Estimates for ideal, clean interfaces

Q: What does ML-estimated r2SCAN+rVV10 give for Ce(001) on ScPO₄(100) (remark: this method failed a lab check: a work of adhesion's change between two substrates)?
A: The work of separation W_sep is 1.2 J/m².

Q: What does ML-estimated r2SCAN+rVV10 give for a film of TiN(100) (Fm3̄m) on Bi(011̄2) (R3̄m)?
A: The work of separation W_sep is 0.8 J/m².

Task: estimate the ML-estimated r2SCAN+rVV10 result for a film of LaNi₂(100) (Fd3̄m) on Pd₄S(001) (P4̄2₁c).
Answer: work of separation W_sep 3.9 J/m²

Q: What does ML-estimated r2SCAN+rVV10 give for a film of Cr₂AlC(0001) (P6₃/mmc) on IrSi(101) (Pnma)?
A: The work of separation W_sep is 4.7 J/m².

Q: What does ML-estimated r2SCAN+rVV10 give for Na(110) on MgF₂(110) (remark: this method failed a lab check: a work of adhesion's change between two substrates)?
A: The work of separation W_sep is 0.5 J/m².

Task: estimate the ML-estimated r2SCAN+rVV10 result for a film of Cu₆Sn₅(110) (C2/c) on Cu(111) (Fm3̄m).
Answer: work of separation W_sep 2.3 J/m²

Task: estimate the ML-estimated r2SCAN+rVV10 result for Im-3m Ir3Ge7(100) on P42/mnm V8N(100).
Answer: work of separation W_sep 4 J/m²

Task: estimate the ML-estimated r2SCAN+rVV10 result for CoAl(110) on PbO(001) (remark: this method failed a lab check: a work of adhesion's change between two substrates).
Answer: work of separation W_sep 0.7 J/m²

Q: What does ML-estimated r2SCAN+rVV10 give for a film of BaMg₂Sb₂(0001) (P3̄m1) on AlAs(111)B (F4̄3m)?
A: The work of separation W_sep is 1.4 J/m².

Q: What does ML-estimated r2SCAN+rVV10 give for a film of Ti₈C₅(011̄2) (R3̄m) on ZnIn₂Te₄(100) (I4̄) (remark: this method failed a lab check: work of separation)?
A: The work of separation W_sep is 1.8 J/m².

Task: estimate the ML-estimated r2SCAN+rVV10 result for a film of Hf₂S(0001) (P6₃/mmc) on AlN(112̄0) (P6₃mc) (remark: this method failed a lab check: work of separation).
Answer: work of separation W_sep 2.8 J/m²

Task: estimate the ML-estimated r2SCAN+rVV10 result for a film of Pd(100) (Fm3̄m) on MgSe₂(100) (Pa3̄) (remark: this method failed a lab check: work of separation).
Answer: work of separation W_sep 2 J/m²

Q: What does ML-estimated r2SCAN+rVV10 give for a film of Pt₃Si(101̄) (C2/m) on CaS(100) (Fm3̄m) (remark: this method failed a lab check: work of separation)?
A: The work of separation W_sep is 1.4 J/m².

Task: estimate the ML-estimated r2SCAN+rVV10 result for P63/mmc Be(10-11) on P-3m1 Mg3Sb2(01-11) (remark: this method failed a lab check: work of separation).
Answer: work of separation W_sep 1.1 J/m²

Q: What does ML-estimated r2SCAN+rVV10 give for a film of Os(0001) (P6₃/mmc) on Nb₃Au(111) (Pm3̄n)?
A: The work of separation W_sep is 5.1 J/m².

Task: estimate the ML-estimated r2SCAN+rVV10 result for a film of Ga₂O₃(100) (C2/m) on Na₃AgO₂(110) (Ibam).
Answer: work of separation W_sep 1.2 J/m²